Surrogate-model predictions

ML-predicted HSE gives a pair made of a substitutional Te impurity at the O site and Li in an interstitial position in wurtzite ZnO in P63mc (remark: shallow levels aren't counted) an ε(2+/1+) − Ev of 0.1 eV.
ML-predicted HSE predicts that a pair made of Co in an interstitial position and Na in an interstitial position in C in Fd-3m (remark: shallow levels aren't counted) has an Ec − ε(2+/1+) of 2.75 eV.
ML-estimated HSE predicts that a pair made of Na in an interstitial position and O in an interstitial position in 4H-SiC in P63mc has a binding energy Eb (positive means attraction) for neutral pair from neutral constituents of 0.73 eV.
ML-HSE gives Mg on La's site next to W on La's site in hexagonal La2O3 in P-3m1 a binding energy Eb (positive means attraction) for Mg_La^1- + W_La^3+ -> (Mg_La-W_La)^2+ of 0.76 eV.
ML-predicted HSE predicts that a pair made of a substitutional Li impurity at the Ga site and a substitutional Si impurity at the Ga site in InGaZnO4 in P2/m (long-range-ordered alloy) (remark: shallow levels aren't counted) has an acceptor ionization energy (0/1-) of 0.85 eV.
estimated HSE predicts that a pair made of a substitutional Be impurity at the Zr site and H in an interstitial position in baddeleyite (ZrO2) has a binding energy Eb (positive means attraction) for Fermi level in the middle of the gap of 1.4 eV.
ML-predicted HSE gives Mo on Hf's site next to a vacancy of Hf in HfO2 in Pca21 a binding energy Eb (positive means attraction) for neutral pair from neutral constituents of 3.55 eV.
ML-HSE gives a pair made of a substitutional Sn impurity at the Al site and a substitutional Zn impurity at the Al site in sapphire (Al2O3) a binding energy Eb (positive means attraction) for Sn_Al^1+ + Zn_Al^1- -> (Sn_Al-Zn_Al)^0 of 0.63 eV.
ML-predicted HSE gives a pair made of a N interstitial and Na in an interstitial position in wurtzite GaN a binding energy Eb (positive means attraction) for N_i^1- + Na_i^1+ -> (N_i-Na_i)^0 of 1.22 eV.
ML-predicted HSE predicts that a pair made of a substitutional In impurity at the B site and Fe in an interstitial position in BN in F-43m has a binding energy Eb (positive means attraction) for neutral pair from neutral constituents of 0.42 eV.
estimated HSE gives a pair made of a substitutional Ca impurity at the La site and a substitutional Re impurity at the Al site in rhombohedral perovskite LaAlO3 (remark: shallow levels aren't counted) an ε(1-/2-) − Ev of 4.81 eV.
estimated HSE predicts that a pair made of a substitutional Cl impurity at the N site and a substitutional Ga impurity at the Al site in 2H-AlN has a binding energy Eb (positive means attraction) for Cl_N^2+ + Ga_Al^0 -> (Cl_N-Ga_Al)^2+ of 0.13 eV.
ML-estimated HSE predicts that a pair made of a substitutional Ga impurity at the Ge site and a substitutional Mg impurity at the Ge site in rutile GeO2 (remark: shallow levels aren't counted) has an ε(2-/3-) − Ev of 1.81 eV.
estimated r²SCAN gives Ni-vacancy-assisted migration of Ni-site P in orthorhombic NiSi a migration barrier of 2.1 eV.
ML-predicted HSE predicts that a pair made of a substitutional P impurity at the O site and vanadium in an interstitial position in bixbyite In2O3 has a binding energy Eb (positive means attraction) for P_O^3+ + vanadium_i^3+ -> (P_O-vanadium_i)^6+ of -2.05 eV.
surrogate HSE predicts that a pair made of a substitutional Ca impurity at the Mg site and Mn in an interstitial position in rock-salt MgO (remark: shallow levels aren't counted) has an acceptor ionization energy (0/1-) of 6.08 eV.
ML-predicted HSE gives a pair made of a substitutional Hf impurity at the Zr site and C in an interstitial position in zircon-type ZrSiO4 (remark: shallow levels aren't counted) an Ec − ε(1-/2-) of 1.78 eV.
surrogate HSE gives Zn-vacancy-assisted migration of Zn-site Fe in zinc-blende ZnSe (q=-2) a migration barrier of 1.36 eV.
ML-predicted HSE predicts that a pair made of Fe in an interstitial position and O in an interstitial position in zinc-blende SiGe (long-range-ordered alloy) has a binding energy Eb (positive means attraction) for Fe_i^0 + O_i^0 -> (Fe_i-O_i)^0 of 0.39 eV.
ML-estimated HSE gives a pair made of a substitutional Ga impurity at the Si site and a substitutional Li impurity at the Si site in β-Si3N4 in P63/m a binding energy Eb (positive means attraction) for Ga_Si^0 + Li_Si^0 -> (Ga_Si-Li_Si)^0 of 0.71 eV.
estimated HSE predicts that a pair made of a substitutional Ba impurity at the Si site and a substitutional S impurity at the O site in alpha-quartz SiO2 in P3221 (remark: shallow levels aren't counted) has an ε(1-/2-) − Ev of 4.66 eV.
surrogate HSE gives a pair made of a substitutional Cl impurity at the S site and a substitutional Mn impurity at the Mo site in 2H-MoS2 (remark: shallow levels aren't counted) an acceptor ionization energy (0/1-) of 1.34 eV.
ML-estimated HSE gives a pair made of Cu in an interstitial position and Cu in an interstitial position in β-Ga2O3 in C2/m a binding energy Eb (positive means attraction) for Cu_i^1+ + Cu_i^2+ -> (Cu_i-Cu_i)^3+ of -0.41 eV.
surrogate HSE predicts that a pair made of a substitutional Si impurity at the As site and a substitutional Zr impurity at the B site in zinc-blende BAs has a binding energy Eb (positive means attraction) for neutral pair from neutral constituents of 2.4 eV.
ML-estimated HSE gives a pair made of a substitutional Lu impurity at the Cu site and Mn in an interstitial position in cuprite (Cu2O) a binding energy Eb (positive means attraction) for Lu_Cu^1+ + Mn_i^0 -> (Lu_Cu-Mn_i)^1+ of 0.81 eV.
surrogate r²SCAN gives Sb_i diffusion in garnet Y3Al5O12 (q=+5) a migration barrier of 1.96 eV.
ML-estimated HSE gives a pair made of H in an interstitial position and Li in an interstitial position in 2H-WSe2 in P63/mmc (remark: shallow levels aren't counted) an Ec − ε(2+/1+) of 0.64 eV.
surrogate HSE gives a pair made of a substitutional Si impurity at the P site and Cu in an interstitial position in zinc-blende GaP in F-43m a binding energy Eb (positive means attraction) for Si_P^1- + Cu_i^1+ -> (Si_P-Cu_i)^0 of 0.66 eV.
ML-estimated HSE predicts that Si_i diffusion in bixbyite Y2O3 (q=-2) has a migration barrier of 1.6 eV.